Properties predicted by machine learning for known or invented materials (not simulated directly).

ML-r2SCAN meta-GGA predicts that Ga and Tl on each other's sites in monoclinic Ga₉Tl₃Zr₂O₂₂ [Cm] (charge: 0) has an energy cost of swapping two nearby atoms of 0.20 eV. ML-r2SCAN meta-GGA gives monoclinic Ni₂Ca₃Ge₄ [C2/m] a bulk elastic modulus of 71 GPa.